At the ML-r2SCAN level, amorphous Ni73B22Mo5 (remark: a learned potential made the glass; the modulus is about 15% above a fully relaxed glass's) shows an elastic modulus of 142 GPa.

According to ML-r2SCAN+rVV10, TiO2–BaO glass (80 mol% TiO2, 20 mol% BaO) (remark: a learned potential made the glass) has an elastic modulus of 93 GPa.

According to ML-r2SCAN+rVV10, amorphous Ag47Nb22Zn21Ga10 oxide (remark: a learned potential made the glass) has an elastic modulus of 68 GPa.

According to ML-r2SCAN+rVV10, SiO2–MgO glass (97 mol% SiO2, 3 mol% MgO) (remark: a learned potential made the glass) has an elastic modulus of 70 GPa.

According to ML-r2SCAN+rVV10, Si0.62B0.38O0.87N0.63 glass (remark: a learned potential made the glass) has an elastic modulus of 105 GPa.

According to ML-r2SCAN+rVV10, Si0.88Hf0.12O1.58N0.28 glass (remark: a learned potential made the glass) has an elastic modulus of 90 GPa.

At the ML-r2SCAN+rVV10 level, In2O3-Ga2O3-ZnO glass (molar ratio 57:18.4:24.6) (remark: a learned potential made the glass) shows an elastic modulus of 108 GPa.

According to ML-r2SCAN, amorphous Mo77W23 (remark: a learned potential made the glass; the modulus is about 15% above a fully relaxed glass's) has an elastic modulus of 183 GPa.

According to ML-r2SCAN+rVV10, Al9Si38N53 glass (at.%, 1.552 g/cm3) (remark: a learned potential made the glass) has an elastic modulus of 156 GPa.

According to ML-r2SCAN+rVV10, Si0.68Ba0.32O0.77N0.61 glass (remark: a learned potential made the glass) has an elastic modulus of 81 GPa.

At the ML-r2SCAN+rVV10 level, P0.5B0.26Sc0.24O1.11N0.6 glass (remark: a learned potential made the glass) shows an elastic modulus of 97 GPa.

According to ML-r2SCAN, glassy Co94Sc6 (at.%) (remark: a learned potential made the glass; the modulus is about 15% above a fully relaxed glass's) has an elastic modulus of 148 GPa.

According to ML-r2SCAN+rVV10, Zr0.56Ca0.3Al0.14O0.96N0.45 glass (remark: a learned potential made the glass) has an elastic modulus of 117 GPa.

At the ML-r2SCAN+rVV10 level, As28Te38Se34 glass (at.%) (remark: a learned potential made the glass) shows an elastic modulus of 16.8 GPa.

According to ML-r2SCAN, glassy Zr74Ti26 (at.%) (remark: a learned potential made the glass; the modulus is about 15% above a fully relaxed glass's) has an elastic modulus of 66 GPa.

At the ML-r2SCAN+rVV10 level, In2O3–SiO2–SnO2 glass (29.9 mol% In2O3, 36.4 mol% SiO2, 33.8 mol% SnO2) (remark: a learned potential made the glass) shows an elastic modulus of 98 GPa.

At the ML-r2SCAN+rVV10 level, B96H4 glass (3.036 g/cm3) (remark: a learned potential made the glass) shows an elastic modulus of 591 GPa.

At the ML-r2SCAN+rVV10 level, ZnO–In2O3–HfO2–WO3 glass (80.4 mol% ZnO, 8.7 mol% In2O3, 6.5 mol% HfO2, 4.3 mol% WO3) (remark: a learned potential made the glass) shows an elastic modulus of 97 GPa.

According to ML-r2SCAN+rVV10, amorphous La45Ti31Mo24 oxide (remark: a learned potential made the glass) has an elastic modulus of 78 GPa.

According to ML-r2SCAN+rVV10, amorphous Hf54Al46 oxynitride with 23% N (remark: a learned potential made the glass) has an elastic modulus of 164 GPa.

According to ML-r2SCAN+rVV10, Ge41Sb13Se46 glass (at.%) (remark: a learned potential made the glass) has an elastic modulus of 30.1 GPa.

According to ML-r2SCAN+rVV10, SiO2–TiO2 glass (54 mol% SiO2, 46 mol% TiO2) (remark: a learned potential made the glass) has an elastic modulus of 70 GPa.

According to ML-r2SCAN+rVV10, Fe9Si53N32H6 glass (at.%, 2.983 g/cm3) (remark: a learned potential made the glass) has an elastic modulus of 220 GPa.

According to ML-r2SCAN+rVV10, Ag7P11Te82 glass (at.%) (remark: a learned potential made the glass) has an elastic modulus of 22.8 GPa.

According to ML-r2SCAN+rVV10, amorphous Al32Ge7Se61 (remark: a learned potential made the glass) has an elastic modulus of 35.0 GPa.

According to ML-r2SCAN+rVV10, TiO2–Al2O3 glass (77.3 mol% TiO2, 22.7 mol% Al2O3) (remark: a learned potential made the glass) has an elastic modulus of 138 GPa.

According to ML-r2SCAN+rVV10, Al2O3–PbO glass (52.7 mol% Al2O3, 47.3 mol% PbO) (remark: a learned potential made the glass) has an elastic modulus of 73 GPa.

At the ML-r2SCAN+rVV10 level, SiO2–B2O3–In2O3 glass (85.1 mol% SiO2, 9.8 mol% B2O3, 5.2 mol% In2O3) (remark: a learned potential made the glass) shows an elastic modulus of 56 GPa.

According to ML-r2SCAN+rVV10, W0.65B0.35O2.09N0.26 glass (remark: a learned potential made the glass) has an elastic modulus of 47.5 GPa.

At the ML-r2SCAN+rVV10 level, Ge29As18Sb21Te32 glass (at.%) (remark: a learned potential made the glass) shows an elastic modulus of 30.1 GPa.

At the ML-r2SCAN+rVV10 level, SiO2–TiO2–SrO glass (74 mol% SiO2, 20 mol% TiO2, 6 mol% SrO) (remark: a learned potential made the glass) shows an elastic modulus of 63 GPa.

At the ML-r2SCAN level, glassy Co77Zr23 (at.%) (remark: a learned potential made the glass; the modulus is about 15% above a fully relaxed glass's) shows an elastic modulus of 132 GPa.